Surrogate-model predictions

Task: estimate the estimated r²SCAN+rVV10 result for cubic Cu(110) grown on rhombohedral Ni₃S₂(101̄1).
Answer: work of separation 2 J/m²